Values estimated by a neural network for possibly hypothetical materials (not first-principles results):

| formula | functional | remark | result |
|---|---|---|---|
| Al₀.₆₈₇₅Ga₀.₃₁₂₅As₀.₃₇₅Sb₀.₆₂₅/MgTe₀.₃₁₂₅Se₀.₆₈₇₅ heterojunction (substrate: GaSb(110)) | ML-HSE06 + spin-orbit coupling | this method failed a lab check | conduction band step from Al₀.₆₈₇₅Ga₀.₃₁₂₅As₀.₃₇₅Sb₀.₆₂₅ to MgSe₀.₆₈₇₅Te₀.₃₁₂₅ 0.0 eV |
| In0.8125Ga0.1875As/InAs on InP(110) | ML-HSE06 + spin-orbit coupling | this method failed a lab check | conduction band step from In₀.₈₁₂₅Ga₀.₁₈₇₅As to InAs 0.0 eV |
| gallium phosphide/Al₀.₈₁₂₅Ga₀.₁₈₇₅As₀.₆₈₇₅P₀.₃₁₂₅ heterojunction (substrate: InAs(001)) | ML-HSE06 + spin-orbit coupling | this method failed a lab check | conduction band step from GaP to Al₀.₈₁₂₅Ga₀.₁₈₇₅As₀.₆₈₇₅P₀.₃₁₂₅ 0.3 eV |
| Al₀.₉₃₇₅In₀.₀₆₂₅N/Al₀.₇₅Ga₀.₂₅N heterojunction (substrate: GaN(10−10)) | ML-HSE06 + spin-orbit coupling | this method failed a lab check | conduction band step from In₀.₀₆₂₅Al₀.₉₃₇₅N to Ga₀.₂₅Al₀.₇₅N -0.1 eV |